A fitted model's guesses for materials that may not exist

Within ML-DFT (r2SCAN), BaIr2 (P6_3mc, #186) is found to have a visible light transmission (VLT) through a 10 nm film of 23.5 %.
Within ML-DFT (r2SCAN), RhIr2Nb6 (P-3m1) is found to have a visible light transmission (VLT) through a 10 nm film of 13.7 %.
Mg6RhAg2 (P-3m1, #164) was studied in ML-DFT (r2SCAN), where its visible light transmission (VLT) through a 10 nm film equals 21.7 %.
TaNb6Mo5 (Cmmm, #65) was studied in ML-DFT (r2SCAN), where its visible light transmission (VLT) through a 10 nm film equals 19.0 %.
Within ML-DFT (r2SCAN), MgPdIn6 (P4/mmm, #123) is found to have a visible light transmission (VLT) through a 10 nm film of 16.1 %.
Within ML-DFT (r2SCAN), TaPdCuZn (F-43m) is found to have a visible light transmission (VLT) through a 10 nm film of 30.2 %.
Ba8PdAu3 (R-3m) was studied in ML-r²SCAN+rVV10, where its visible light transmission (VLT) through a 10 nm film equals 56.7 %.
Within ML-DFT (r2SCAN), Ni2SnSe4 (P-1) is found to have a visible light transmission (VLT) through a 10 nm film of 33.3 %.
Within ML-r²SCAN+rVV10, Ba14Ti6TlAs7Au10 (R3m, #160) is found to have a visible light transmission (VLT) through a 10 nm film of 40.8 %.
Within ML-DFT (r2SCAN), Sc2Cu3Zn (Fmmm, #69) is found to have a visible light transmission (VLT) through a 10 nm film of 42.4 %.
HfIr2In8 (C2/m, #12) was studied in ML-DFT (r2SCAN), where its visible light transmission (VLT) through a 10 nm film equals 17.9 %.
Within ML-DFT (r2SCAN), MgYSrBa (F-43m, #216) is found to have a visible light transmission (VLT) through a 10 nm film of 42.7 %.